ZnO/Zn0.75Mg0.25O heterojunction, strained to AlN (0001)
functional: ML-HSE06 + spin-orbit coupling
remark: this method failed a lab check
electron barrier from the first layer into the second: 0.4 eV

Ce2ThS5 (space group Pnma, #62)
functional: ML-DFT (r2SCAN)
hole mass: 19 m_e